Estimates only: a machine-learned model predicted what each named method would give, and no value below is a calculation or measurement. Some random noise has been added.

In estimated r2SCAN, the interface segregation energy associated with interstitial Fe in the interfacial region of Ir2Si/Si(111) (remark: an idealized interface) is -1.6 eV.
Within estimated r2SCAN, the segregation energy per dopant atom for a substitutional P atom at the junction of Ca (fcc) and Si(001) (remark: an idealized interface) comes to about -1.44 eV.
The estimated r2SCAN segregation energy (negative when the best interface site is more stable than a site inside the semiconductor) for one B atom in an interstitial position at the plane of contact between amorphous Al0.6Si0.4O1.7 and Si(001) (remark: an idealized interface; a learned potential made the glass) is about -2.0 eV.
With exchange and correlation described by estimated r2SCAN, the bulk-to-interface segregation energy for a single H interstitial at the junction of TaC and Si(110) (remark: an idealized interface) is -1.07 eV.
The estimated r2SCAN functional places the interfacial segregation energy for the Zr_i defect at the buried interface of TiAl3-covered Ge(111) (remark: an idealized interface) at -2.6 eV.
The estimated r2SCAN value of the bulk-to-interface transfer energy (dopant energy at the best interface site minus that in the semiconductor) for Te on the Si sublattice located at the Si(110)/PtGe2 boundary (remark: an idealized interface) is -1.6 eV.
The estimated r2SCAN number for the best-site segregation energy (interface minus semiconductor interior) of N substituting for Si at the amorphous Y2Zr2O7/Si3Ge(001) interface (remark: an idealized interface; a learned potential made the glass) is -1.9 eV.
With estimated r2SCAN, the interface segregation energy (lowest-energy interface site minus semiconductor bulk site) for Be substituting for Si at the junction of NbSi2 (CrSi2 type) and SiGe(110) (remark: an idealized interface) is -1.82 eV.
Applied to a single S atom replacing Ge placed at the Yb3Ge5-on-Ge(001) interface (remark: an idealized interface), estimated r2SCAN gives the minimum segregation energy (interface minus semiconductor interior, at the most favourable site) as -3.1 eV.
Method: estimated r2SCAN; property: dopant segregation energy (best interface site relative to the semiconductor interior, negative if the interface is preferred); structure: substitutional Se at an interface site in the HfH2/Si(001) stack (remark: an idealized interface); value: -1.7 eV.
For an extra vanadium atom between lattice sites in the interfacial region of HfGe/SiGe(001) (remark: an idealized interface), estimated r2SCAN gives the interfacial segregation energy as about -2.1 eV.
What does estimated r2SCAN give for the minimum segregation energy (interface minus semiconductor interior, at the most favourable site) of an extra Na atom between lattice sites placed at the Sc3Si5-on-SiGe(001) interface (remark: an idealized interface)? -1.49 eV.
The predicted bulk-to-interface segregation energy for substitutional Bi on the Si site at the interface between Sn and Si(111) (remark: an idealized interface), using estimated r2SCAN, is about -1.3 eV.
The table lists the estimated r2SCAN energy of segregation (dopant at the optimal interface site minus dopant in the semiconductor) for an interface between V3Ge and Si(110) containing interstitial N (remark: an idealized interface) as -1.1 eV.
Applied to the Se-on-Si substitution at the plane of contact between ZrSi2 (C49) and Si(110) (remark: an idealized interface), estimated r2SCAN gives the segregation energy per atom (most stable interface position minus a position inside the semiconductor) as about -2.5 eV.
Within the estimated r2SCAN approximation, the minimum segregation energy (interface minus semiconductor interior, at the most favourable site) for an extra Mo atom between lattice sites at the interface of Ti3Rh5 on Si(110) (remark: an idealized interface) takes the value about -2.16 eV.
